Y2TaN2 (P-3m1)
functional: ML-r2SCAN+D4
bulk modulus B0: 146 GPa

Ag3InScAs3O12 (#69)
functional: ML-r2SCAN+rVV10
elastic shear modulus: 38.2 GPa

β-Ga2O3 (100) with a NbCr2 overlayer
functional: ML-r2SCAN with HSE06 band edges
remark: this method failed a lab check
n-type barrier height: 0.31 eV

a-Si0.95Hf0.05O2
functional: ML-r²SCAN
remark: a learned potential made the glass
static relative permittivity: 4.09

a-Te0.49Ta0.47Al0.04O2.21
functional: an ML model of a learned potential
mass density: 5.44 g cm⁻³

Mn3Pt7 (C2/m)
functional: ML-r²SCAN
elastic shear modulus: 86 GPa

Rh(111) on WSi2(001) (molybdenum disilicide structure)
functional: ML-r2SCAN+rVV10
remark: this method failed a lab check
interfacial cleavage energy: 5.10 J m-2

YLiKCsO3 (#11), (20-1)-oriented surface
functional: ML-r²SCAN
γ_surf: 0.33 J m-2

Ir (111) on top of bixbyite-type Sc2O3 (110)
functional: ML-r2SCAN+rVV10
remark: this method failed a lab check
interfacial cleavage energy: 1.48 J m-2

PbBaKF5 (#156)
functional: ML-r2SCAN+U
conduction-band effective mass: 1.03 m0

tetragonal GeO2 (110)/orthorhombic Zn2SnO4 (001) [spinel (100)] heterojunction
functional: ML-r2SCAN+rVV10 with HSE06 band edges
valence-band offset (film minus the substrate): -1.24 eV

In0.75Al0.25As0.625Sb0.375/Zn0.5625Cd0.3125Mg0.125S0.3125Se0.6875 on InP(001)
functional: ML-HSE06+SOC
remark: this method failed a lab check
valence-band offset (first layer minus the second layer): 1.49 eV

Ba2GeO4 (#33), (001)-oriented surface
functional: ML-r²SCAN
γ_surf: 0.66 J m-2

AgIrSr2Ge4 (#38)
functional: ML-r²SCAN
heat of formation: -0.49 eV per atom

VZr2Hf2Se8 (#148)
functional: ML-r²SCAN
bulk modulus B0: 52 GPa

ordered In0.5Al0.5PO4 (#12), neutral O vacancy defect, O-rich regime
functional: ML-r²SCAN
E_form: 4.44 eV

SnNi5S2 (#139)
functional: ML-r2SCAN+rVV10
bulk modulus B0: 60 GPa

MgEu2Si2O7 (#113)
functional: ML-HSE
optical dielectric constant: 2.91

a-Sn0.09In0.07S0.84
functional: ML-r2SCAN+rVV10
remark: a learned potential made the glass
Young's modulus: 17.2 GPa

P63/mmc Zr(0001) on Fm-3m Ag(100)
functional: ML-r2SCAN+rVV10
remark: this method failed a lab check
work of separation (WoS): 2.98 J m-2

Si (110) with a Ni2Ge overlayer
functional: ML-r²SCAN
interfacial energy: 0.25 J m-2

EuCa2O3 (#23), (010)-oriented surface
functional: ML-RPBE
Ead of O using RPBE: 0.16 eV

rhombohedral MgCO3 (10-14) contacted by tetragonal CuAl2 (101)
functional: ML-r2SCAN+rVV10 with HSE06 band edges
remark: this method failed a lab check
n-type barrier height: 2.12 eV

Zn4Ca3Ge4 (#71), (112)-oriented surface
functional: ML-r²SCAN
γ_surf: 0.82 J m-2